Please note that all values here are machine-learned estimates of the indicated method's results, not actual calculations or measurements. Some random noise has been added.

Modelling an interface between Hf5Si3 and Ge(110) containing a single N interstitial (remark: an idealized interface) with estimated r2SCAN, one finds that the dopant segregation energy is -2.63 eV.
For the energy of segregation (dopant at the optimal interface site minus dopant in the semiconductor) of Sr (fcc) on Ge(111) with Sb occupying one Ge site at the interface (remark: an idealized interface), estimated r2SCAN yields -1.29 eV.
For one F atom in an interstitial position at the junction of Be5Au and Si(001) (remark: an idealized interface), the energy of segregation (dopant at the optimal interface site minus dopant in the semiconductor) expected from estimated r2SCAN is -2.3 eV.
In the estimated r2SCAN description of the RuAl(110)-on-rhenium diboride-type ReB2(10-10) interface carrying C impurities at 6.5e14 cm⁻² (remark: not checked against measurements), the relaxed separation work is 3.19 J/m2.
In the case of lithium niobate-type LiTaO3(10-10) coated with Ir(001), with a sheet density of 1.1e15 Al atoms per cm² at the boundary (remark: this method failed a lab check: a work of adhesion's change between two substrates), the work of adhesion (energy per area to part the interface into relaxed surfaces, leaving the impurity where the energy is lower) from estimated r2SCAN+rVV10 is about 2.06 J/m².
Result for germanium with Re on the Ge sublattice sitting right next to Cu occupying one Ge site, estimated HSE06 level, neutral-state binding energy: about 0.73 eV.
For one Pd atom in place of a host Cd atom paired with the Ta_i defect at nearest-neighbour distance in zinc-blende CdTe, the complex binding energy (sum of the two neutral formation energies minus that of the neutral pair) at the estimated HSE06 level of theory is about 1.86 eV.
Applied to Cu(001) on ruthenium diboride-type RuB2(110) with Cl impurities at 1.4e15 cm⁻² trapped beneath the film (remark: not checked against measurements), estimated r2SCAN gives the work of separation (relaxed, with the impurity staying on whichever surface gives the lower energy) as about 2.1 J/m2.
The estimated HSE06 result for the neutral binding energy (referenced to the two isolated neutral defects, positive if pairing is favoured) of one Na atom in an interstitial position in the first coordination shell of Be at a site normally held by Ti in anatase TiO2 is 3.84 eV.
Based on estimated HSE06, the total binding energy (energy released on assembling the neutral cluster from isolated neutral defects) for a monovacancy with three Bi substituted in its first shell in Si (Fd-3m) is estimated at about 5.3 eV.
At the estimated HSE06 level, the binding energy (cost of moving the two defects far apart, all species neutral) for substitutional Br immediately neighbouring the S_Si substitutional defect in Si is about 2.5 eV.
Evaluating the best-site segregation energy for Se occupying one Si site at the Si(111) face beneath a layer of Hf5Ge3 (Mn5Si3 type) (remark: an idealized interface) with estimated r2SCAN gives -2.3 eV.
What does estimated r2SCAN give for the segregation energy (energy change on moving the dopant from inside the semiconductor to its most stable interface site) of Ag at an interstitial site at the interface between Zr5Ge3 and Ge(110) (remark: an idealized interface)? -2.05 eV.
Estimated r2SCAN predicts the segregation energy per atom (most stable interface position minus a position inside the semiconductor) for the Sb_Si substitutional defect at the Hf (hcp)/Si(001) interface (remark: an idealized interface) to be -0.76 eV.
